Properties predicted by machine learning for known or invented materials.

ML-r²SCAN+rVV10 run on bilayer InGeTe3 (remark: this method failed a lab check) finished: separation work = 0.264 J/m^2
ML-r²SCAN+rVV10 run on Bi₂O₃ homobilayer (remark: this method failed a lab check) finished: separation work = 0.414 J/m^2
ML-r²SCAN+rVV10 run on Ta₂NSe₂ homobilayer (remark: this method failed a lab check) finished: separation work = 0.368 J/m^2
ML-r²SCAN+rVV10 run on bilayer NbFeSe3 (remark: this method failed a lab check) finished: separation work = 0.325 J/m^2
ML-r²SCAN+rVV10 run on HgCdAsBr homobilayer (remark: this method failed a lab check) finished: separation work = 0.356 J/m^2
ML-r²SCAN+rVV10 run on FeNiSe₄ homobilayer (remark: this method failed a lab check) finished: separation work = 0.507 J/m^2
ML-r²SCAN+rVV10 run on W₂NiCl₁₀ homobilayer (remark: this method failed a lab check) finished: separation work = 0.218 J/m^2
ML-r²SCAN+rVV10 run on PbAs homobilayer (remark: this method failed a lab check) finished: separation work = 0.387 J/m^2